Estimates, from a fitted model

For each compound: ML-estimated band gap energy [eV]; ML-estimated formation enthalpy [eV/atom]; ML-estimated incompressibility [GPa]; ML-estimated volume per atom [Å³]
CsSb3Se5: 1.29 -0.48 21.5 30.9
AgCeTe3: 0.42 -0.94 48.4 29.5
MoS0.03Se1.97: 1.47 -0.80 45.7 20.1
Fe6O10Ge: 2.29 -1.74 196 10.49
Ba6Nd2Sm3Ga3Te18: 1.00 -1.52 34.1 34.7
AgCdY0.6Al0.4S3: 2.41 -1.10 61 22.6
TiSnTe4 (Cmc21): 0.17 -0.51 27.3 29.3
Mo0.15PbW0.85O4: 3.73 -1.91 63 14.95
Lu0.44Dy0.56VO4: 3.63 -3.15 136 13.23
Zn3Ga2Se6: 2.41 -0.81 49.8 23.4
KGdSnS4: 2.60 -1.44 28.4 26.9
Er0.4Dy0.6PO4: 7.98 -3.38 146 12.05
FeBi2NCl14: 2.25 -0.64 13.0 27.6
AsBI: 1.93 -0.02 20.6 25.7
MoS0.3Se1.7: 1.61 -0.81 48.2 19.81
TlTa2AsSe10: 1.17 -0.46 22.8 26.6
K3Y3B4O12: 5.85 -3.10 66 13.59
Zn(InO2)2: 3.07 -1.89 168 12.57
SnSe3: 1.12 -0.36 27.1 26.1
Mg3Te2MoO10: 4.14 -2.13 54 13.77
Cu2SiO4: 2.60 -1.79 96 10.56
Tb2AlCoO6: 2.66 -3.18 205 10.54
Rb2HfTeS6: 2.21 -1.10 24.5 27.4
Si0.6Sn0.4O2 (P3121): 5.63 -2.61 52 12.87
NaNi3Mo4O12: 1.36 -1.82 168 10.55
Ga0.49In1.51Se3: 1.99 -0.69 35.1 27.3
TiNbN3: 1.34 -1.26 231 10.53
La2NI3: 3.36 -1.85 26.3 33.8
Cs2Ge3(BiS5)2: 2.08 -0.66 20.4 27.5
NaHoSe2: 3.11 -1.92 42.0 25.3
Ge0.02Sn0.98Te: 0.22 -0.31 37.9 31.6
ZnMgSnSe4: 1.97 -0.83 35.6 26.4